Machine-learning estimates for possibly hypothetical materials:

Calculations on Ac2MoO5 (space group Pnma) with ML-r2SCAN yield a hole effective mass of 4.7 m₀.
Calculations on K2TlPaF8 (space group I-4m2) with ML-r2SCAN yield a hole effective mass of 3.6 m₀.
Calculations on Ba2Mn3V4O16 (space group P2/c) with ML-r2SCAN, quasi-harmonic to first order yield a mean linear thermal expansion coefficient at 300 K from r2SCAN of 8.4 10⁻⁶/K.
Calculations on Cs2Cd2Au5IF24 (space group P2) with ML-r2SCAN yield an estimated energy gap of 1.61 eV.
With ML-r2SCAN, we obtain for Y2Pt3Zn (space group Fmmm) a modulus of rigidity (G) of 31.6 GPa.
With ML-r2SCAN, we obtain for MgTi2ZrN4 (space group Ama2) an estimated energy gap of 0.00 eV.
Calculations on a neutral missing oxygen atom (VO) in SiGe7Pd2O8 (space group Imm2) (oxygen-rich environment) with ML-r2SCAN yield a defect formation enthalpy ΔHf of 3.76 eV.
Calculations on amorphous Sn66Ta28Ga6 oxide with ML-r2SCAN+rVV10 (remark: a learned potential made the glass) yield a ΔEf of -2.14 eV atom⁻¹.